Within ML-r²SCAN, Co27 Ir9 Rb4 [P6_3/mcm] is found to have an estimated energy gap of 0.00 eV.
Within ML-r2SCAN+U, Na3 Ni2 O6 Pt1 [C2/m] is found to have an estimated energy gap of 0.00 eV.
Within ML-r2SCAN+rVV10, CsSrYBr6 [P-31c] is found to have an estimated energy gap of 5.03 eV.
Cu9Ta4B [P63/mmc] was studied in ML-DFT-LDA, where its estimated energy gap equals 0.00 eV.
Within ML-r²SCAN, PtAl4Si5 [Cmmm] is found to have an estimated energy gap of 0.00 eV.
Within ML-r2SCAN+rVV10, Mg3CaSe4 [Cmmm] is found to have an estimated energy gap of 2.62 eV.
O4 Pd1 Sm2 [Cmce] was studied in ML-r²SCAN (remark: 4f levels left out), where its estimated energy gap equals 0.39 eV.
Within ML-r2SCAN+rVV10, La2Zn3P4 [P63/mmc] is found to have an estimated energy gap of 0.12 eV.